Learned estimates of DFT results for real and hypothetical materials:

Task: estimate the ML-r²SCAN+rVV10 with HSE06 band edges result for the hydrogen vacancy (VH) in HNaSeZn in R-3m (in the growth that favours it most) (remark: further charges may be stable).
Answer: defect formation energy with EF halfway between the VBM and CBM 1.07 eV

Q: What does ML-r²SCAN with HSE06 band edges give for the aluminum vacancy (VAl) in AlGeNaO4 in P1 (in the growth that favours it most) (remark: further charges may be stable)?
A: The defect formation energy with EF halfway between the VBM and CBM is 5.61 eV.

Q: What does ML-r²SCAN+rVV10 with HSE06 band edges give for a hydrogen interstitial (H_i) in BaF12Sb2 in P-1 (in the growth that favours it most) (remark: further charges may be stable)?
A: The defect formation energy with EF halfway between the VBM and CBM is -0.11 eV.

Task: estimate the ML-r²SCAN+rVV10 with HSE06 band edges result for hydrogen substituting for oxygen (HO) in BaBi2O4 in C2/m (in the growth that favours it most) (remark: further charges may be stable).
Answer: defect formation energy with EF halfway between the VBM and CBM 0.42 eV

Task: estimate the ML-r²SCAN with HSE06 band edges result for Na on Ca's site in Ca2Sb2O7 in Imma (in the growth that favours it most) (remark: further charges may be stable).
Answer: defect formation energy with EF halfway between the VBM and CBM 0.74 eV

Q: What does an ML model of the study of a defect (r²SCAN+rVV10, against HSE06's band edges) give for nickel substituting for tin (NiSn) in As2Se4Sn in R-3m (remark: further charges may be stable)?
A: The mid-gap defect formation energy in the most favourable chemical-potential limit is 0.32 eV.

Task: estimate the ML-r²SCAN+rVV10 with HSE06 band edges result for interstitial H in ScInTe3 in Cmc21 (in the growth that favours it most) (remark: further charges may be stable).
Answer: defect formation energy with EF halfway between the VBM and CBM 1.66 eV

Q: What does ML-r²SCAN+rVV10 with HSE06 band edges give for Li on Mg's site in MgSe in P63mc (in the growth that favours it most) (remark: further charges may be stable)?
A: The defect formation energy with EF halfway between the VBM and CBM is 0.26 eV.